{"formula": "CrNbTa₄", "sg": "P4/mmm, No. 123", "xc": "ML-r²SCAN", "plasma frequency [eV]": 6.66}
{"formula": "CaLaGaAs₃Pd₉", "sg": "Cmce, No. 64", "xc": "ML-r²SCAN", "plasma frequency [eV]": 2.89}
{"formula": "YTiCo", "sg": "P4/nmm", "xc": "ML-r²SCAN", "plasma frequency [eV]": 3.63}
{"formula": "LaCuAl3", "sg": "I4mm", "xc": "ML-r²SCAN, from the Fermi surface", "average plasma frequency [eV]": 4.39}
{"formula": "Sc4Rh2Cu", "sg": "R-3m", "xc": "ML-r²SCAN", "plasma frequency [eV]": 3.96}
{"formula": "Pr2Ti8AuN10", "sg": "Pbam", "xc": "ML-r²SCAN", "plasma frequency [eV]": 2.66}
{"formula": "Sn₄AuRh", "sg": "P4/mmm, No. 123", "xc": "ML-r²SCAN", "plasma frequency [eV]": 5.50}
{"formula": "CaZrAgGeRu₂", "sg": "P1̄, No. 2", "xc": "ML-r²SCAN", "plasma frequency [eV]": 2.67}